Estimates for ideal, clean interfaces

estimated r2SCAN+rVV10 gives a film of BP(110) (F-43m) on CaSnO3(10-14) (R-3) a work of separation of 1.97 J/m². estimated r2SCAN+rVV10 gives a film of Hf2Si(001) (I4/mcm) on C(111) (Fd-3m) (remark: this method failed a lab check: work of separation) a work of separation of 6.32 J/m². estimated r2SCAN+rVV10 predicts that a film of TiAlN2(001) (P4/mmm) [rock salt (100)] on ZnSb(010) (Pbca) (remark: this method failed a lab check: work of separation) has a work of separation of 1.22 J/m². estimated r2SCAN+rVV10 predicts that I4/mmm Y2BiO2(001) on F-43m LiAlSi(100) (remark: this method failed a lab check: work of separation) has a work of separation of 2.32 J/m². estimated r2SCAN+rVV10 predicts that a W(110)/Ca-terminated orthorhombic perovskite-structured CaSnO3(010) stack (remark: this method failed a lab check: a work of adhesion's change between two substrates) has a work of separation of 1.61 J/m². estimated r2SCAN+rVV10 gives Cmcm VB(010) on P-3m1 Ta2C(10-10) a work of separation of 5.93 J/m². estimated r2SCAN+rVV10 gives P6/mmm SrAg5(0001) on P6422 TaSi2(0001) a work of separation of 2.29 J/m². estimated r2SCAN+rVV10 predicts that P6/mmm TaB2(10-11) on C2/m NbAs2(20-1) has a work of separation of 1.9 J/m². estimated r2SCAN+rVV10 gives a film of Ru(10-10) (P6_3/mmc) on ScF3(110) (Pm-3m) (remark: this method failed a lab check: work of separation) a work of separation of 0.67 J/m². estimated r2SCAN+rVV10 gives an Al(001)/CuAl2-structured Ta2Si(101) stack (remark: this method has passed no lab check, and failed one on pairs that react) a work of separation of 3.16 J/m². estimated r2SCAN+rVV10 gives a film of Rh(111) (Fm-3m) on YRh2(110) (Fd-3m) a work of separation of 4.04 J/m². estimated r2SCAN+rVV10 gives a film of LaAsTe(001) (Pnma) on PrOI(001) (P4/nmm) a work of separation of 0.38 J/m². estimated r2SCAN+rVV10 predicts that a film of FeSn(20-21) (P6/mmm) on Hf2Si(101) (I4/mcm) has a work of separation of 3.03 J/m². estimated r2SCAN+rVV10 gives P4/mmm TiAlN2(110) [rock salt (100)] on P-6m2 LiPd(0001) a work of separation of 2.39 J/m². estimated r2SCAN+rVV10 predicts that a film of MoGe2(001) (Pnma) on SrSn(111) (Cmcm) has a work of separation of 1.98 J/m². estimated r2SCAN+rVV10 gives a film of Mo2N(101) (I4_1/amd) on HfRu(110) (Pm-3m) a work of separation of 4.68 J/m². estimated r2SCAN+rVV10 gives P42/mnm Ti2N(111) on R-3c AlF3(10-14) (remark: this method failed a lab check: work of separation) a work of separation of 1.43 J/m². estimated r2SCAN+rVV10 gives a film of CuAl(10-1) (C2/m) on TiH2(101) (I4/mmm) a work of separation of 1.87 J/m². estimated r2SCAN+rVV10 gives a film of SrPd2(110) (Fd-3m) on HgCdTe2(100) (P-4m2) [zincblende (110)] (remark: this method failed a lab check: work of separation) a work of separation of 1.69 J/m². estimated r2SCAN+rVV10 gives Fm-3m KBr(110) on F-43m ScPdSb(110) a work of separation of 0.89 J/m². estimated r2SCAN+rVV10 gives a film of Nb2B3(010) (Cmcm) on SrZnO2(101) (Pnma) (remark: this method failed a lab check: work of separation) a work of separation of 2.58 J/m². estimated r2SCAN+rVV10 gives a film of Ba3Nb2O8(0001) (R-3m) on Ba4Ta2O9(0001) (P6_3/m) a work of separation of 1.18 J/m². estimated r2SCAN+rVV10 gives Pnma NdBO3(100) on Pnma SrCaSi(001) a work of separation of 1.45 J/m². estimated r2SCAN+rVV10 gives a Ca(111)/TiSi2(001) (C54 type) stack (remark: this method has passed no lab check, and failed one on pairs that react) a work of separation of 1.81 J/m². estimated r2SCAN+rVV10 gives a Sc(0001)/fluorite-structured CeO2(110) stack (remark: this method failed a lab check: a work of adhesion's change between two substrates) a work of separation of 4.03 J/m². estimated r2SCAN+rVV10 predicts that P6222 NbSi2(10-10) on P63/mmc Be(10-11) has a work of separation of 2.71 J/m². estimated r2SCAN+rVV10 predicts that a film of TiAl(110) (P4/mmm) on InGaO3(0001) (P6_3/mmc) (remark: this method failed a lab check: work of separation) has a work of separation of 2.53 J/m². estimated r2SCAN+rVV10 predicts that a film of RbHoSe2(11-20) (R-3m) on CaCO3(10-14) (R-3c) has a work of separation of 0.61 J/m². estimated r2SCAN+rVV10 gives P212121 Ag2GeO3(001) on Pnma SnSe(100) a work of separation of 1.12 J/m². estimated r2SCAN+rVV10 gives a film of TaSi2(0001) (P6_422) on Ge2Sb2Te5(0001) (P-3m1) (remark: this method failed a lab check: work of separation) a work of separation of 1.02 J/m². estimated r2SCAN+rVV10 gives a film of HfB2(0001) (P6/mmm) on AlP(110) (F-43m) (remark: this method failed a lab check: work of separation) a work of separation of 3.1 J/m². estimated r2SCAN+rVV10 gives a film of Ti4O5(001) (I4/m) on PbBrF(001) (P4/nmm) (remark: this method failed a lab check: work of separation) a work of separation of 0.71 J/m².